# Predictions of a model fitted to DFT for known or invented materials

ML-HSE06+SOC predicts that the InP1−xSbx (x = 0.9375)/MgSe heterojunction, coherently strained to (001)-oriented In0.75Al0.25As (remark: this method failed a lab check) has an electron barrier from the first layer into the second of 0.59 eV.

ML-r2SCAN predicts that a dilute Fe impurity in gamma-nickel has a heat of solution from its element of -0.20 eV.

ML-r2SCAN with hybrid band edges predicts that amorphous Zr0.7Al0.3O1.13N0.48 on monolayer WS2 (remark: a learned potential made the glass; this method failed a lab check) has an electron barrier of 1.24 eV.

ML-r2SCAN gives Ag alloyed with Ga (T = 900 K) a free energy of segregation to grain boundaries of -0.20 eV.

ML-r2SCAN+U gives Y2CoMnO6 (P21/c) (at 300 K) an isotopically pure lattice thermal conductivity of 6.7 W/(m K).

ML-RPBE gives the (101) facet of yttrium nickel germanide YNiGe (Pnma) an adsorption energy of H by RPBE of -0.66 eV.

ML-r2SCAN+rVV10 gives C7H13BCl3NTi (P21) an estimated band gap of 2.24 eV.

an ML model of a dielectric-dependent hybrid+SOC predicts that KTaO3/NaTa0.5Sb0.5O3 on CaTiO3(001) (remark: this method failed a lab check) has an electron barrier from the first layer into the second of 1.28 eV.

ML-r2SCAN predicts that amorphous SiO2/HfO2 with an oxide layer of 75% La and 25% Ti (remark: a learned potential made the glass; this method failed a lab check; the HfO2 is largely crystalline) has a threshold shift of -0.496 V.

ML-r2SCAN predicts that the aluminum chromium gallium oxide Al12CrGa3O24 (R-3) has an estimated band gap of 3.84 eV.

ML-r2SCAN+rVV10 predicts that the palladium selenide Pd7Se2 (P21/c) has a formation energy of -0.17 eV per atom.

ML-r2SCAN gives the (031) facet of rhodium gallium antimonide Rh6GaSb (C222) a work function of 4.74 eV.

ML-r2SCAN predicts that the copper titanium nitride CuTi6N4 (C2/m) has an estimated band gap of 0.00 eV.

ML-r2SCAN+rVV10 with HSE06 band edges predicts that Zn(0001) on top of Ta3N5(011) has an electron barrier of 0.00 eV.

ML-r2SCAN predicts that a dilute Rh impurity in wolfram (Im-3m) has a heat of solution from its element of 0.97 eV.

ML-PBEsol+U predicts that Mn2P2O7 (C2/m) has an electronic permittivity of 3.17.

ML-r2SCAN gives the (0001) facet of hafnium scandium fluoride Hf6ScF12 (R-3) (from the bulk band edges) an ionization energy of 3.59 eV.

ML-r2SCAN with HSE06 band edges predicts that Mg on Al's site in AlN (Fm-3m) (in the growth that favours it most) (remark: further charges may be stable) has a formation energy with Fermi level in mid gap of -1.04 eV.

ML-r2SCAN predicts that the strontium magnesium oxide Sr3MgO4 (P-4n2) has a hole mass of 2.64 m_e.

ML-HSE06+SOC predicts that AlAs0.1875P0.8125/AlAs on In0.1875Al0.8125As(001) (remark: this method failed a lab check) has a hole barrier from the first layer into the second of -0.21 eV.

ML-r2SCAN gives melt-quenched amorphous ITZO (Sn:In:Zn = 46:30:24) (remark: a learned potential made the glass) a static dielectric constant of 15.2.

ML-r2SCAN predicts that NbV2In2P3O16 (C2/m) has a bulk modulus of 102 GPa.

ML-r2SCAN+rVV10 predicts that melt-quenched amorphous Ti-Nb-Si-O (cation ratio Ti:Nb:Si = 58:24:18) (remark: a learned potential made the glass) has a Young's modulus of 92 GPa.

ML-r2SCAN+rVV10 gives the lanthanum lead oxide La2PbO4 (Fd-3m) a hole mass of 1.35 m_e.

ML-r2SCAN predicts that the (101) facet of cobalt tantalum sulfide CoTa2S6 (Pm) has a work function of 5.85 eV.

ML-r2SCAN gives zinc disulfide (110) (Pa-3) (from the bulk band edges) an ionization energy of 5.44 eV.

ML-r2SCAN predicts that intermetallic Ti3CrFe3Ir27 (P42/mmc) has a plasma frequency of 4.02 eV.

ML-r2SCAN+rVV10 gives amorphous Si81Mg13Hf6 oxide (remark: a learned potential made the glass) a Young's modulus of 73 GPa.

ML-r2SCAN predicts that the (100) facet of lanthanum lutetium telluride LaLu3Te6 (I422) has an ionization energy of 5.30 eV.

ML-r2SCAN+rVV10 with HSE06 band edges predicts that a cubic RuAl(110) contact to tetragonal CdSnAs2(100) (remark: this method failed a lab check) has an electron barrier of -0.22 eV.

ML-HSE06 predicts that the strontium holmium oxide SrHo2O4 (Fd-3m) (remark: 4f levels left out) has an estimated band gap of 5.13 eV.

ML-r2SCAN and r2SCAN+rVV10 gives AuClO2 (Cm) an electronic permittivity of 6.04.